Surrogate-model predictions for possibly hypothetical materials (not calculations):

1. AuZn on Si(110), with Se segregated at the interface: ML-r2SCAN γ_int 0.60 J/m^2
2. WB2 on ZnSe(001): ML-r2SCAN γ_int 1.80 J/m^2
3. Hf on ZnS(001): ML-r2SCAN γ_int -0.83 J/m^2
4. ScGa on InAlP2(001): ML-r2SCAN γ_int -0.76 J/m^2
5. NbCr2 on AlAs(001): ML-r2SCAN γ_int 1.02 J/m^2
6. TiC on SiGe(001): ML-r2SCAN γ_int 1.08 J/m^2
7. C49-TiSi2 on AlGaAs2(001): ML-r2SCAN γ_int 0.77 J/m^2
8. ZrBi on diamond(110): ML-r2SCAN γ_int 3.38 J/m^2
9. Ti2AlC on InAs(001): ML-r2SCAN γ_int -0.28 J/m^2
10. YTe on SiGe(001): ML-r2SCAN γ_int 0.25 J/m^2
11. RuSb on ZnO(0001): ML-r2SCAN γ_int 1.19 J/m^2
12. Hf2Ga3 on BAs(110): ML-r2SCAN γ_int 1.04 J/m^2
13. W on 3C-SiC(001): ML-r2SCAN γ_int 2.48 J/m^2
14. Hf2Si on Ge(111): ML-r2SCAN γ_int 0.80 J/m^2
15. ScAl3 on BP(110): ML-r2SCAN γ_int 1.30 J/m^2
16. La3In on CdZnTe2(001): ML-r2SCAN γ_int -2.20 J/m^2
17. TiN on GaP(110): ML-r2SCAN γ_int 1.87 J/m^2
18. ZrNi2Si2 on BeTe(001): ML-r2SCAN γ_int 1.18 J/m^2
19. PtSn2 on Si(110), with Mo segregated at the interface: ML-r2SCAN γ_int 0.83 J/m^2
20. Gd5Si3 on Ga2AsP(110): ML-r2SCAN γ_int -0.99 J/m^2
21. SrVO3 on BeTe(110): ML-r2SCAN γ_int -1.47 J/m^2
22. IrSn2 on InAlAs2(110): ML-r2SCAN γ_int 0.86 J/m^2
23. ZrW2 on 3C-SiC(001): ML-r2SCAN γ_int 1.70 J/m^2
24. Sn on GaAs(110): ML-r2SCAN γ_int 0.51 J/m^2